Surrogate-model predictions

According to ML-r2SCAN+rVV10, cubic LaPb<sub>3</sub>(110) covered by MAX-phase Ti<sub>2</sub>AlN(0001) has an ideal work of separation of 2.75 J m-2.

At the ML-r2SCAN+rVV10 level, B2 YAg(110) covered by orthorhombic W<sub>2</sub>C(010) shows an ideal work of separation of 3.88 J m-2.

At the ML-r2SCAN+rVV10 level, cubic Laves phase YNi<sub>2</sub>(110) covered by anti-ThCr2Si2-type La<sub>2</sub>BiO<sub>2</sub>(101) shows an ideal work of separation of 2.37 J m-2.

At the ML-r2SCAN+rVV10 level, tetragonal Ba<sub>3</sub>TiS<sub>5</sub>(001) covered by tetragonal K<sub>2</sub>HgO<sub>2</sub>(001) shows an ideal work of separation of 0.41 J m-2.

At the ML-r2SCAN+rVV10 level, tetragonal LuVO<sub>4</sub>(110) covered by orthorhombic Nb<sub>3</sub>B<sub>4</sub>(001) (remark: this method failed a lab check: work of separation) shows an ideal work of separation of 2.09 J m-2.

According to ML-r2SCAN+rVV10, hexagonal Zr<sub>3</sub>Al<sub>3</sub>C<sub>5</sub>(0001) covered by hexagonal MgB<sub>2</sub>(10-11) has an ideal work of separation of 2.24 J m-2.

According to ML-r2SCAN+rVV10, cubic LaRu<sub>2</sub>(111) covered by cubic CoGa(111) has an ideal work of separation of 3.18 J m-2.

At the ML-r2SCAN+rVV10 level, CuAu(101)/Mo<sub>2</sub>N(100) (anti-anatase type) (remark: this method has passed no lab check, and failed one on pairs that react) shows an ideal work of separation of 2.73 J m-2.

According to ML-r2SCAN+rVV10, tetragonal CdAs<sub>2</sub>(110) covered by monoclinic TaSb<sub>2</sub>(10-1) (remark: this method failed a lab check: work of separation) has an ideal work of separation of 0.89 J m-2.

At the ML-r2SCAN+rVV10 level, K(110)/MoB(110) (α-MoB type) (remark: this method has passed no lab check, and failed one on pairs that react) shows an ideal work of separation of 1.24 J m-2.

According to ML-r2SCAN+rVV10, P63/mmc AuSn(0001) on R3m ZrCl2(0001) (remark: this method failed a lab check: work of separation) has an ideal work of separation of 0.18 J m-2.

At the ML-r2SCAN+rVV10 level, D022 NbGa<sub>3</sub>(112) covered by tetragonal Y<sub>2</sub>BiO<sub>2</sub>(103) shows an ideal work of separation of 1.42 J m-2.

At the ML-r2SCAN+rVV10 level, tetragonal SrMoO<sub>4</sub>(001) covered by TiSi<sub>2</sub>(010) [Cmcm] (remark: this method failed a lab check: work of separation) shows an ideal work of separation of 1.14 J m-2.

According to ML-r2SCAN+rVV10, Pmmn Cu3Al(100) on Fm-3m Co2FeAl(110) has an ideal work of separation of 3.55 J m-2.

According to ML-r2SCAN+rVV10, Im-3m K(111) on P63/mmc V2GaC(0001) has an ideal work of separation of 1.1 J m-2.

At the ML-r2SCAN+rVV10 level, fcc Pb(111) covered by hexagonal Cr<sub>2</sub>AlC(0001) shows an ideal work of separation of 2.83 J m-2.